# Output of a DFT surrogate for materials that may not exist (not first-principles results)

Crystal; Theory; Remark; Formation energy [eV/atom]
amorphous SiMgLaON (26 at.% Si, 10.7 at.% Mg, 1.5 at.% La, 55.6 at.% O and 6.2 at.% N); ML-r2SCAN; a learned potential made the glass; -2.74
amorphous Te-Ga (12 at.% Ga, balance Te); ML-r2SCAN+D3; a learned potential made the glass; 0.00